bilayer Nb2CSe2 / ML-r2SCAN+rVV10 (remark: this method failed a lab check) / separation work: 0.39 J/m2